# Values estimated by a neural network

a-Y2O3-Nb2O5-La2O3-Al2O3 (molar ratio 59:20:13:8) / ML-r²SCAN with HSE06's shift (remark: a learned potential made the glass; this method failed a lab check) / estimated Tauc gap energy E_T: 4.64 eV
AgCo5S8 (space group F-43m, #216) / ML-r2SCAN / incompressibility: 113 GPa